Properties predicted by machine learning for known or invented materials.

We ran ML-r2SCAN on Co12Hf10N5Zr18 (0001) (P-3m1) and found that its surface energy γ is 2.07 J/m2.

When Hf3NTi (Pm-3m) is calculated with ML-r2SCAN, the E_f is -0.72 eV per atom.

We ran ML-HSE06 on MnO48Pb10Sn5 (P-1) and found that its estimated bandgap is 2.06 eV.

We ran ML-r2SCAN on BaCaO3 (P-1) and found that its average electron effective mass is 0.91 m0.